At the ML-r2SCAN with HSE06 band edges level, S on the Se site in Ta2Pd3Se8 [Pbam, orthorhombic] (remark: further charges may be stable) shows a transition level above valence band (+1/0) of 0.01 eV. At the ML-r2SCAN+rVV10 level, Cr10Ga2Ag6W3Se28 [R-3, rhombohedral] shows a bulk modulus of 67 GPa. At the ML model of a dielectric-dependent hybrid with spin–orbit coupling level, the interface of YInO3 with NaxAg1−xTaO3 (x = 0.5), pseudomorphic on Sr0.5Pb0.5TiO3(001) (remark: this method failed a lab check) shows an electron barrier from the first layer into the second of -1.21 eV. According to ML-DFT (r2SCAN), ZrPd5Sb [P4/mmm] has a formation energy of -0.64 eV/atom. At the ML-HSE06 with spin–orbit coupling level, In0.8125Ga0.1875As0.75P0.25/Hg0.5625Cd0.4375S0.5625Se0.4375 on In0.25Al0.75As(001) (remark: this method failed a lab check) shows an electron barrier from the first layer into the second of -0.58 eV. According to ML-hybrid DFT (HSE06), Bi on the Pb site in PbTiO3 [I4/m, tetragonal] (remark: further charges may be stable) has a transition level above valence band (+1/0) of 3.28 eV. At the ML-HSE06 with spin–orbit coupling level, the interface of InxAl1−xP (x = 0.5) with InxAl1−xAs (x = 0.25), pseudomorphic on GaP(001) (remark: this method failed a lab check) shows a hole barrier from the first layer into the second of -0.49 eV. According to ML-HSE06 with spin–orbit coupling, the interface of InxGa1−xAs (x = 0.8125) with GaAs1−xSbx (x = 0.8125), pseudomorphic on GaSb(110) (remark: this method failed a lab check) has an electron barrier from the first layer into the second of 0.67 eV.